# Estimates from a network trained on simulations for materials that may not exist

Within ML-r2SCAN, Ba2CuPO (P21/m) is found to have a me* along c of 1.19 m_0.
As10Ir3Ru2O25 (I-4m2) was studied in ML-r²SCAN+rVV10, where its cohesive energy per atom equals 4.48 eV/atom.